Machine-learning estimates, not calculations

Formula & Method & Work of separation [J m-2] \\
\hline
tetragonal TaO₂(100)/CrB-type TaB(001) & surrogate r²SCAN+rVV10 & 2.4 \\
α-Ta(110)/orthorhombic CaTi₂O₄(010) & surrogate r²SCAN+rVV10 & 3 \\